Surrogate-model predictions

| crystal | symmetry | system | functional | remark | result |
|---|---|---|---|---|---|
| ZrO$_{2}$ | P4$_{2}$/nmc | diffusion of the Sn$_{Zr}$-V$_{Zr}$ complex, tetragonal, charge state -4 | surrogate HSE06 hybrid DFT | - | migration barrier 2.93 eV |
| WS2 | P63/mmc | Pd migration by the interstitial mechanism, bulk 2H, charge 0 | estimated r2SCAN meta-GGA | - | migration barrier 0.91 eV |
| MoS$_{2}$ | P6$_{3}$/mmc | Ru$_{i}$ migration, bulk 2H, charge state +1 | estimated HSE06 hybrid DFT | - | migration barrier 1.16 eV |
| 3C-SiC | - | pair made of a Fe substitutional on C and a Cl substitutional on C (FeC–ClC) | ML-HSE06 hybrid DFT | - | pair binding energy for Cl$_{C}^{2+}$ + Fe$_{C}^{0}$ ⇌ (Cl$_{C}$-Fe$_{C}$)$^{2+}$ (positive = bound) 0.39 eV |
| monoclinic HfO2 | P21/c | Cu on Hf's site next to P on O's site | ML-HSE06 hybrid DFT | - | pair binding energy for Fermi level at the host's own trapped hole's level (positive = bound) 2.72 eV |
| CdTe | - | Mn$_{i}$ migration, charge state +2 | surrogate r2SCAN meta-GGA | - | migration barrier 0.56 eV |
| ZnO | P63mc | Fe migration by the interstitial mechanism, wurtzite, charge +2 | ML-r2SCAN meta-GGA | - | migration barrier 0.77 eV |
| GaSb | - | pair made of K in an interstitial position and a B substitutional on Ga (K$_{i}$–B$_{Ga}$) | ML-predicted HSE06 hybrid DFT | - | pair binding energy for B$_{Ga}^{0}$ + K$_{i}^{+}$ ⇌ (B$_{Ga}$-K$_{i}$)$^{+}$ (positive = bound) -0.05 eV |
| corundum (Al$_{2}$O$_{3}$) | - | pair made of N in an interstitial position and a C substitutional on O (N$_{i}$–C$_{O}$) | ML-predicted HSE06 hybrid DFT | shallow levels aren't counted | trap depth E$_{c}$ − E$_{t}$ (-/3-) 2.55 eV |
| diamond cubic Si | Fd-3m | Mg on Si's site next to interstitial O | surrogate HSE06 hybrid DFT | - | pair binding energy for Mg$_{Si}^{2-}$ + O$_{i}^{0}$ ⇌ (Mg$_{Si}$-O$_{i}$)$^{2-}$ (positive = bound) 0.11 eV |
| GaN | - | pair made of a W substitutional on Ga and a W substitutional on Ga (WGa–WGa) | ML-predicted HSE06 hybrid DFT | shallow levels aren't counted | trap level E$_{t}$ − E$_{v}$ (3+/2+) 1.37 eV |
| YF3 | Pnma | Pd migration by the interstitial mechanism, orthorhombic, charge 0 | surrogate r2SCAN meta-GGA | - | migration barrier 0.8 eV |